Al4Fe2W7S (Cmmm); ML-DFT (r2SCAN); size of the spin polarisation at Fermi level 0 %
KTi4MnAlZn12Cr (Imm2); ML-DFT (r2SCAN); size of the spin polarisation at Fermi level 1 %